Estimates for ideal, clean interfaces

surrogate r2SCAN+rVV10 gives Sr(10-10) (P63/mmc)/BeF2(10-11) (P3121) (remark: this method failed a lab check: work of separation) a work of separation of 0.9 J m-2.

surrogate r2SCAN+rVV10 gives ThP(100) (Fm-3m)/W(110) (Im-3m) a work of separation of 3 J m-2.

surrogate r2SCAN+rVV10 predicts that Pm-3m YAg(100) on P4/mmm TiAl(110) has a work of separation of 2.5 J m-2.

surrogate r2SCAN+rVV10 predicts that NbSe3(10-1) (P21/m)/SrBr2(110) (P4/n) (remark: this method failed a lab check: work of separation) has a work of separation of 0.2 J m-2.

surrogate r2SCAN+rVV10 predicts that P6/mmm YB2(11-20) on Cmcm ZrSi2(021) has a work of separation of 2.3 J m-2.

surrogate r2SCAN+rVV10 predicts that ZrGe2(001) (Cmcm)/La2Sn2O7(100) (Fd-3m) (remark: this method failed a lab check: work of separation) has a work of separation of 2.2 J m-2.

surrogate r2SCAN+rVV10 predicts that Ru(0001) (P63/mmc)/MoTe2(0001) (P63/mmc) (remark: this method failed a lab check: work of separation) has a work of separation of 1.6 J m-2.

surrogate r2SCAN+rVV10 gives P63/mcm Sc5Si3(10-10) on Pm-3m UO3(110) (remark: this method failed a lab check: work of separation) a work of separation of 3.2 J m-2.